Rough figures, taken from calculations and perturbed at random

| crystal | space group | system | functional | remark | result |
|---|---|---|---|---|---|
| zinc-blende gallium arsenide | - | substitutional N on the As site paired with a Li interstitial | approximate HSE06 | the host may rearrange around N_As–Li_i(-1) | association energy (N(As)^× + Li(i)^• + 2 e⁻ ⇌ (N(As)-Li(i))′, positive means attraction) -0.48 eV |
| monoclinic hafnia | #14 | substitutional Nb on the Hf site paired with substitutional Si on the Hf site | approximate HSE06 | - | association energy (Nb(Hf)^• + Si(Hf)^× ⇌ (Nb(Hf)-Si(Hf))^•, positive means attraction) 0.51 eV |
| cubic scandia | - | substitutional Mg on the Sc site paired with substitutional N on the O site | approximate HSE06 | Mg_Sc–N_O(+4) can rearrange into a lower defect; the host may rearrange around Mg_Sc–N_O(+4); the host may rearrange around Mg_Sc(+1) | association energy (Fermi level at the host's own trapped hole's level, positive means attraction) 0.92 eV |
| rhombohedral LAO | - | substitutional Sr on the La site paired with an O vacancy | approximate HSE06 | - | association energy (Sr(La)′ + V(O)^•• ⇌ (Sr(La)-V(O))^•, positive means attraction) -0.01 eV |